Machine-learning estimates, not calculations

a film of NiSb(10-10) on TbTe(100) was studied in surrogate r2SCAN+rVV10, where its work of separation equals 1.09 J/m2.

Within surrogate r2SCAN+rVV10, P2/c InNbO4(010) on F-43m BeS(110) is found to have a work of separation of 0.91 J/m2.

Within surrogate r2SCAN+rVV10, a film of Hf3Te2(001) on V3Sb(100) is found to have a work of separation of 1.26 J/m2.

a film of Ti4O5(101) on YB2(10-10) was studied in surrogate r2SCAN+rVV10, where its work of separation equals 5.14 J/m2.

a film of Ir3Ge7(100) on InGaSb2(001) [zincblende (100)] was studied in surrogate r2SCAN+rVV10 (remark: this method failed a lab check: work of separation), where its work of separation equals 1.47 J/m2.

Within surrogate r2SCAN+rVV10, a film of NdCd(110) on Bi2O2Se(103) (remark: this method failed a lab check: work of separation) is found to have a work of separation of 2.27 J/m2.

Within surrogate r2SCAN+rVV10, a film of ZrW2(110) on MoN(10-10) is found to have a work of separation of 4.37 J/m2.

Within surrogate r2SCAN+rVV10, a film of BaWO4(001) on NdB3O6(10-1) is found to have a work of separation of 0.85 J/m2.

Within surrogate r2SCAN+rVV10, a film of LiTl(111) on CaMg2Sb2(0001) (remark: this method failed a lab check: work of separation) is found to have a work of separation of 1.13 J/m2.

a film of LaZn(110) on OsSi(110) was studied in surrogate r2SCAN+rVV10 (remark: this method failed a lab check: work of separation), where its work of separation equals 3.27 J/m2.

Within surrogate r2SCAN+rVV10, a film of CdSiAs2(110) on LaVO4(010) is found to have a work of separation of 0.91 J/m2.

Pm-3m CoGa(110) on P4/mmm MnPd(001) was studied in surrogate r2SCAN+rVV10, where its work of separation equals 3.63 J/m2.